Predictions of a model fitted to DFT for materials that may not exist (not simulated directly):

Calculations on BiGeS₄ [P3̄] with ML-r²SCAN+rVV10 yield a hole eff. mass (ab plane) of 1.80 m0.
Calculations on Ac₂H₄Te [R3̄m] with ML-DFT-r2SCAN yield a hole eff. mass (ab plane) of 0.62 m0.
Calculations on CaSc₂F₈ [P4/mmm] with ML-DFT-r2SCAN yield a hole eff. mass (ab plane) of 2.96 m0.
With ML-r²SCAN+rVV10, we obtain for K₄Sn₃NpSe₈ [R3̄m] a hole eff. mass (ab plane) of 1.31 m0.
Calculations on Ba₄Ta₂O₉ [P6₃/m] with ML-DFT-r2SCAN yield a hole eff. mass (ab plane) of 8.1 m0.
With ML-DFT-r2SCAN, we obtain for Li₂BaCaSbP [P3m1] a hole eff. mass (ab plane) of 0.51 m0.
With ML-DFT-r2SCAN, we obtain for Ca₄SrH₁₀ [R3̄m] a hole eff. mass (ab plane) of 0.59 m0.
With ML-DFT-r2SCAN, we obtain for KBa2LaF8 [I-4m2] a hole eff. mass (ab plane) of 9.1 m0.
Calculations on CsTl₂Cd₂Cl₇ [I4/mmm] with ML-r²SCAN+rVV10 yield a hole eff. mass (ab plane) of 0.96 m0.
Calculations on LaAsO₄ [I4₁/a] with ML-DFT-r2SCAN yield a hole eff. mass (ab plane) of 4.2 m0.
With ML-DFT-r2SCAN, we obtain for Cs₂InH₅ [I4mm] a hole eff. mass (ab plane) of 1.40 m0.
With ML-DFT-r2SCAN, we obtain for SrPdTeO₆ [P3̄1c] a hole eff. mass (ab plane) of 5.7 m0.
With ML-r²SCAN+rVV10, we obtain for MgIn₂Se₄ [I4̄2m] a hole eff. mass (ab plane) of 0.81 m0.
With ML-r²SCAN+rVV10, we obtain for SrZnTe₂ [I4̄2d] a hole eff. mass (ab plane) of 0.92 m0.
With ML-r²SCAN+U, we obtain for Ga₄As₂O₉ [P321] a hole eff. mass (ab plane) of 6.4 m0.
With ML-DFT-r2SCAN, we obtain for MgGa₂C₂ [P3̄m1] a hole eff. mass (ab plane) of 0.97 m0.